| formula | symmetry | case | theory | E$_{surf}$ [J/m2] |
|---|---|---|---|---|
| tetragonal Ce2 Cu1 Sb3 | P-4m2, no. 115 | (104) facet | ML-r2SCAN meta-GGA | 0.82 |